* Zn₂Cd₄Ge₃Se₁₂ (space group I-4): ML-HSE06 predicted band gap 1.97 eV
* ordered Ba₀.₇₅Ca₂.₂₅PCl₃ (space group P2₁): ML-HSE06 electronic permittivity 3.93
* orthorhombic Cu₃Sn(100)/cubic SiC₂N₄(100) junction: ML-r²SCAN+rVV10 (remark: this method failed a lab check) work of separation 0.90 J/m²
* β-Al1.25Ga0.75O3/β-Al0.5Ga1.5O3 on β-Al0.75Ga1.25O3(001): an ML model of a dielectric-dependent hybrid + spin-orbit coupling (remark: this method failed a lab check) hole barrier from the first layer into the second -0.21 eV
* Cu₂CdSnTe₄ (space group I-42m), point defect Al_Sn: ML-HSE06 (remark: further charges may be stable) transition level above valence band (0/-1) 0.04 eV
* CoAl(110)/ZnF₂(110) (rutile type) stack: ML-r²SCAN+rVV10 with HSE06 band edges electron barrier 1.40 eV
* SrAu₄In₄ (space group P4₂/nmc), (001) slab: ML-r2SCAN adsorption energy of N by r2SCAN 1.14 eV
* monoclinic HfO₂(11-1)/tetragonal CuGaSe₂(101) junction: ML-r²SCAN+rVV10 (remark: this method failed a lab check) work of separation 0.68 J/m²
* CsGe₂Nb₈Te₈ (space group P422): ML-r²SCAN+rVV10 plasma frequency 1.60 eV
* Al₀.₅₆₂₅Ga₀.₄₃₇₅As₀.₇₅P₀.₂₅/Ge heterojunction, (001) orientation, at the in-plane lattice constant of InSb: ML-HSE06 + spin-orbit coupling (remark: this method failed a lab check) electron barrier from the first layer into the second -0.53 eV
* La₅O₂NS₄ (space group C2/m), point defect F_N, in the growth limit that most favours this defect: ML-r²SCAN with HSE06 band edges (remark: further charges may be stable) formation energy with Fermi level in mid gap -1.07 eV
* BaCaNI (space group R-3m): ML-r²SCAN+rVV10 hole mass 5.4 m_e